Machine-learning estimates for possibly hypothetical materials (not simulated directly).

When the (111) surface of monoclinic Ag3Lu(PO4)2 [C2/m] is calculated with ML-r2SCAN, the ionization energy is 5.86 eV.